These calculated values have been blurred a little, so none is exact.

Modelling H migration by the interstitial mechanism in GaN (P63mc, wurtzite, charge +1) with approximate r2SCAN meta-GGA, one finds that the E_m in the (0 0 1) plane is about 0.65 eV.
When C_i diffusion in zinc-blende ZnTe (F-43m, q=-2) is treated with approximate r2SCAN meta-GGA, the three-dimensional migration energy is 0.21 eV.
If approximate r2SCAN meta-GGA is used for Se substituting for Ge or Si at the Ge/Si(110) heterointerface (2D concentration of 1.59×10¹⁴ atoms per cm²), the resulting energy difference ΔE for Ge-site substitution in the first Ge atomic layer, measured from the main interface site is 0.0 eV.
With the approximate HSE06 hybrid DFT functional, the (-3/-2) triple acceptor level below the conduction band for a nearest-neighbor Zn_Al–C_O pair in sapphire (Al2O3) (remark: C_O–Zn_Al(-2) is lower with its parts further apart; C_O–Zn_Al(-3) has rearranged away from the named sites) works out to 2.81 eV.
For the B dopant occupying Si site 1 in plane 1 of an amorphous Co0.50Si0.50 contact to Si (3 Co and 2 Si nearest neighbors, sample 1), the ΔSBH for electrons expected from approximate HSE06 (Ansatz, unrelaxed, k points: 2, spin: True) is 0.06 eV.
The binding energy ((C_O–v_O)•••••• from C_O•••• + v_O••, isolated defects minus complex) for a nearest-neighbor v_O–C_O pair in beta-Ga2O3 (C2/m) (remark: C_O–v_O(+6) may not be converged; the host may rearrange around C_O–v_O(+6)), according to approximate r2SCAN meta-GGA, is about -2.22 eV.
With the approximate HSE06 hybrid DFT functional, the (+1/+2) double donor level above the valence band for a nearest-neighbor v_N–C_N pair in 2H-AlN works out to 1.68 eV.
The predicted ΔSBH for electrons for Sb in a void of the film (site 2, with 4 Zr and 5 Si as neighbours) at a contact of amorphous Zr0.50Si0.50 on Si, sample 2, using approximate r2SCAN (VASP, unrelaxed), is about -0.2 eV.
For monolayer WSSe (S side down) supported on Ag(100), we find the approximate r2SCAN+rVV10 work per unit area to rigidly separate the interface to be 0.69 J/m2.
The binding energy ((Sr_La–v_Al)× from Sr_La′ + v_Al•, isolated defects minus complex) that approximate HSE06 hybrid DFT assigns to a nearest-neighbor v_Al–Sr_La pair in rhombohedral perovskite AlLaO3 (remark: the host may rearrange around Sr_La–v_Al(0); the host may rearrange around v_Al(+1)) is 1.0 eV.
Next is Ru_i diffusion in ordered zinc-blende SiGe (F-43m, q=0, unpaired electrons: 2) (remark: The search reached its limit of time before it had tried every likely hop, so a lower path is likelier than usual), where approximate r2SCAN meta-GGA puts the three-dimensional migration energy at 1.09 eV.
For a nearest-neighbor O_i–Cl_O pair in α-Al2O3 (R-3c), the approximate r2SCAN meta-GGA (-1/+1) transition level above the valence band is 3.13 eV.
